Task: estimate the ML-DFT (r2SCAN) result for a neutral missing Ta atom in TaPt3 [P21/m] (Ta-rich limit).
Answer: E_form 3.7 eV

Task: estimate the ML-PBEsol+SOC result for HfCu2As2 [P-3m1].
Answer: electron-phonon resistivity at 300 K 30 μΩ cm

Task: estimate the ML-r2SCAN+rVV10 with HSE06 band edges result for the Mo (110)/single-layer GeS contact (remark: this method failed a lab check).
Answer: n-type SBH 1.0 eV

Q: What does ML-DFT (r2SCAN) give for Na2SnTeO6 [Pnn2] (absolute temperature 300 K)?
A: The isotopically pure lattice thermal conductivity is 4 W m⁻¹ K⁻¹.

Q: What does ML-DFT (PBEsol) give for SrMg2Ti2 [I4/mmm]?
A: The estimated energy gap is 0.0 eV.

Q: What does ML-r2SCAN+rVV10 with HSE06 band edges give for H at an interstitial site in CdTe [P3221] (defect formation energy minimized over growth conditions) (remark: further charges may be stable)?
A: The formation energy for EF in the middle of the band gap is 1.6 eV.

Q: What does an ML model of a learned potential give for Ga0.6Al0.21Sr0.19O1.148N0.172 glass?
A: The mass per unit volume is 4.0 g/cm^3.

Q: What does an ML model of the study of adsorption in HSE06+D4 (starting from r2SCAN's structures) give for the (02-21) surface of Am6MoO12 [R-3]?
A: The HSE06+D4 adsorption energy of hydrogen is -0.9 eV.